# Surrogate-model predictions for real and hypothetical materials (not simulated directly)

Q: What does ML-r²SCAN give for Sn2Hg(HF2)F4 in C2/m?
A: The hole effective mass is 1.7 m_0.